Neural-network predictions:

| formula | symmetry | method | result |
|---|---|---|---|
| MgCd4Te5 | P2/c | ML-r2SCAN, quasi-harmonic to first order | mean linear thermal expansion at 300 K by r2SCAN 6.6 10⁻⁶/K |
| Ca₅Al₅Sb | P-6m2 | ML-r2SCAN, quasi-harmonic to first order | mean linear thermal expansion at 300 K by r2SCAN 16.2 10⁻⁶/K |
| Pd₅Te₃ | Pmmn | ML-DFT-r2SCAN | mean linear thermal expansion at 300 K 15.3 ppm/K |
| KIn₂Ga₂ | I4/mmm | ML-r2SCAN, quasi-harmonic to first order | mean linear thermal expansion at 300 K by r2SCAN 20.9 10⁻⁶/K |
| VB2 | P6/mmm | ML-r2SCAN, quasi-harmonic to first order | mean linear thermal expansion at 300 K by r2SCAN 6.0 10⁻⁶/K |
| Ta₃Te₄Sn₂ | C2/m | ML-r2SCAN+rVV10, quasi-harmonic to first order | mean linear thermal expansion at 300 K by r2SCAN 11.3 10⁻⁶/K |
| K₂Ca(SO₄)₂ | R-3m | ML-r2SCAN, quasi-harmonic to first order | mean linear thermal expansion at 300 K by r2SCAN 23.6 10⁻⁶/K |
| Y₆Cd₂₃ | Fm-3m | ML-r2SCAN, quasi-harmonic to first order | mean linear thermal expansion at 300 K by r2SCAN 19.3 10⁻⁶/K |
| K₃EuSb₂O₆ | P-3m1 | ML-DFT-r2SCAN | mean linear thermal expansion at 300 K 15.6 ppm/K |
| CuMgAsO₄ | Cmcm | ML-r2SCAN, quasi-harmonic to first order | mean linear thermal expansion at 300 K by r2SCAN 12.3 10⁻⁶/K |
| Ba₁₀(PO₄)₆Se | P-3 | ML-DFT-r2SCAN | mean linear thermal expansion at 300 K 13.3 ppm/K |
| NaNbO₂ | P6₃/mmc | ML-r2SCAN+rVV10, quasi-harmonic to first order | mean linear thermal expansion at 300 K by r2SCAN 8.9 10⁻⁶/K |
| KLiRbFeF₆ | F-43m | ML-r2SCAN, quasi-harmonic to first order | mean linear thermal expansion at 300 K by r2SCAN 35.9 10⁻⁶/K |
| Mn₃Ge | Pm-3m | ML-r2SCAN, quasi-harmonic to first order | mean linear thermal expansion at 300 K by r2SCAN 17.2 10⁻⁶/K |
| BaCo₂O₄ | Pnma | ML-r2SCAN, quasi-harmonic to first order | mean linear thermal expansion at 300 K by r2SCAN 8.4 10⁻⁶/K |
| NiIrO3 | Cmcm | ML-DFT-r2SCAN | mean linear thermal expansion at 300 K 7.1 ppm/K |